Formula; Space group; System; Functional; Remark; Result
amorphous scandium aluminum boron oxynitride (Sc₀.₄₂Al₀.₃₆B₀.₂₂O₀.₆₇₃N₀.₅₅₁); -; -; ML-r2SCAN+rVV10; a learned potential made the glass; ρ 3.22 g/cm³
Sc18Mn5HgRu10Pt2; Cmmm; -; ML-r2SCAN; -; unscreened plasma frequency 2.94 eV
MgZrPt₂ intermetallic; Fm3̄m; (111) facet; ML-r2SCAN; -; electron work function 3.93 eV
amorphous Si67Al33 oxynitride with 9% N; -; -; ML-r2SCAN; a learned potential made the glass; ΔE_form -2.76 eV per atom
Sc₂TiCuAgMoO₁₁; I4̄; -; ML-r2SCAN; -; electronic dielectric constant 8.3
amorphous silicon yttrium scandium oxynitride (Si₀.₅₁Y₀.₄₂Sc₀.₀₇O₁.₀₆₈N₀.₄₅₈); -; -; ML-HSE06; a learned potential made the glass; predicted energy gap including band tails 4.40 eV
LaS/diamond(111); -; -; ML-r2SCAN with HSE06 band edges; this method failed a lab check; Schottky barrier height for electrons 3.95 eV
Zn(0001)/CaTiO₃(100) interface; -; -; ML-r2SCAN+rVV10 with HSE06 band edges; -; Schottky barrier height for electrons 0.19 eV
β-Al1.25In0.25Ga0.5O3/β-Al0.5Ga1.5O3 on β-Al0.25Ga1.75O3(010); -; -; an ML model of a dielectric-dependent hybrid with spin–orbit coupling; this method failed a lab check; CBM of β-Al₀.₅Ga₁.₅O₃ relative to β-Al₁.₂₅In₀.₂₅Ga₀.₅O₃ -0.25 eV
amorphous As33S7Se60; -; -; ML-r2SCAN+D3; a learned potential made the glass; predicted bandgap without tail states 1.72 eV
ZrSc₅Cu₂Ni₂ intermetallic; P3̄m1; -; ML-r2SCAN; -; unscreened plasma frequency 3.05 eV
Zr₂Pd/Ga₂AsP(110); -; -; ML-r2SCAN; -; interfacial energy -0.41 J/m^2
VMnH2I4; P-6m2; -; ML-r2SCAN+rVV10; -; effective mass of electrons 3.5 mₑ
Ag₅Ga intermetallic; P6̄2m; (101̄2) facet; an ML model of the study of adsorption in HSE06 (starting from r2SCAN's structures); -; H adsorption energy (HSE06) 0.12 eV
Li₁₀Hf₁₅Ga₉Cu₅Pd₆; Cm; -; ML-r2SCAN; -; unscreened plasma frequency 1.62 eV
Fr₄Si₄Ge₄SeS₃; Pm; -; ML-GW (G0W0@HSE06); -; predicted VBM–CBM gap 2.92 eV
CaZrₓSn₁₋ₓO₃ (x = 0.25)/KTaₓSb₁₋ₓO₃ (x = 0.5) heterojunction grown on CaTiO₃(001); -; -; an ML model of a dielectric-dependent hybrid with spin–orbit coupling; this method failed a lab check; VBM of CaZr₀.₂₅Sn₀.₇₅O₃ relative to KTa₀.₅Sb₀.₅O₃ 0.09 eV
Cu₂HgSiSe₂S₂; Fmm2; P at the Si position; ML-HSE06; further charges may be stable; (0/+) thermodynamic transition level above the valence band edge 1.28 eV
sodium lithium yttrium fluoride (Na₂Li₃Y₅F₂₀); I4̄3d; -; ML-r2SCAN; without LO-TO splitting; highest-frequency Γ mode without LO–TO splitting 543 cm-1
Fm-3m Cu(110) on Fm-3m Li2Te(110), fit 2; -; -; ML-r2SCAN+rVV10 with HSE06 band edges; this method failed a lab check; Schottky barrier height for electrons 1.10 eV
iron vanadate (FeVO₄); Pc; F at the O position, in the growth that favours it most; ML-r2SCAN with HSE06 band edges; further charges may be stable; defect formation energy at mid-gap -0.33 eV
strontium nickel ruthenium fluoride (Sr₇NiRu₈F₄₈); P1; -; ML-r2SCAN; -; effective mass of electrons 36 mₑ
rubidium barium fluoride (Rb₄Ba₃F₁₀); I4/mmm; -; ML-r2SCAN; -; predicted VBM–CBM gap 6.08 eV
Sr₂CaSiO₅; P1̄; -; ML-r2SCAN+U and HSE06; -; electronic dielectric constant 2.99